Estimated by a model fitted to DFT

3C-silicon carbide, complex of a substitutional Bi impurity at the Si site and a substitutional Cl impurity at the C site
functional: ML-estimated HSE06
remark: shallow levels aren't counted
transition level ε(0/1+) measured from the VBM: 2.13 eV

zinc-blende GaAs (space group F-43m), Sr on Ga's site next to interstitial Ni
functional: ML-HSE06
complex binding energy for E$_F$ at the VBM (energy released on pairing): 0.7 eV

zinc-blende indium phosphide, In-vacancy-assisted migration of In-site W, neutral
functional: ML-HSE06
migration barrier: 2.3 eV

monoclinic HfO2 (space group P21/c), B on Hf's site next to a vacancy of O
functional: ML-HSE06
complex binding energy for neutral pair from neutral constituents (energy released on pairing): 4.14 eV

wurtzite gallium nitride (space group P6$_3$mc), complex of Li at an interstitial site and O at an interstitial site
functional: ML-predicted HSE06
complex binding energy for E$_F$ at the VBM (energy released on pairing): 0.17 eV

zinc-blende GaSb (space group F-43m), Ag on Ga's site next to Zn on Ga's site
functional: ML-HSE06
complex binding energy for (Ag$_{\mathrm{Ga}}$–Zn$_{\mathrm{Ga}}$)[0] formed from Ag$_{\mathrm{Ga}}$[0] + Zn$_{\mathrm{Ga}}$[1-] + h⁺ (energy released on pairing): 0.12 eV

θ-Al2O3 (space group C2/m), In on Al's site next to Mo on Al's site
functional: ML-predicted HSE06
remark: shallow levels aren't counted
transition level ε(2+/3+) measured from the VBM: 0.95 eV

beta-gallium oxide (space group C2/m), complex of a substitutional Mg impurity at the Ga site and a substitutional Te impurity at the O site
functional: ML-HSE06
remark: shallow levels aren't counted
transition level ε(1-/1+) measured from the VBM: 2.16 eV